Estimated by a model fitted to DFT

| formula | system | method | rate-limiting migration barrier [eV] |
|---|---|---|---|
| WSe2 | Si interstitial carrying total charge 0, bulk 2H | estimated r2SCAN | 1.04 |